Values estimated by a neural network for known or invented materials (not simulated directly):

GaNiPt2 (space group I4/mmm) was studied in ML-DFT-r2SCAN, where its maximum local magnetic moment equals 0.85 μB.